Estimates, from a fitted model

# ML-estimated Debye temperature [K]; ML-estimated polycrystalline bulk modulus [GPa]
NbMoTi 340 179
Ta4Cd3Te16 150 32.9
Pb0.91Bi1.09Pd 150 68
NiSn3Y 240 78
Ni4S 370 166
CaFe2Se2O 260 53
TaB12 860 254
BaSn2As2 230 48.6
LuCu0.2B1.8Ru3 390 231
Bi3Se3O2 170 65
Ca3ZnPtO6 440 142
SrCr12O19 670 216
Yb1.73Rb1.27Sb2Au3 140 45.8
Bi2Tl0.95Y0.05 100 39.5
Ir0.464Nd0.116Rh0.36Se2 270 117
Re3Ge1.4P5.6 470 196
In3SbTe3 160 29.3
RhZnAl 410 153
NdBiSe 200 67
CdSbS 190 39.8
MnCdCu4 [F-43m] 290 114
Ba2CoTe0.7Re0.3O6 350 124
Ta0.99Mo0.01C0.94 590 345
F2 160 4.01
Na4Dy2CoSe6 220 37.5
Sr17Al3O7 240 37.1
Hf0.8Yb0.2Fe2 350 154
ZrZn12 350 90
SrIn4Pd 210 58
MgRhGe 330 111
TbMgC2 450 108
K5Pb2O6 250 42.1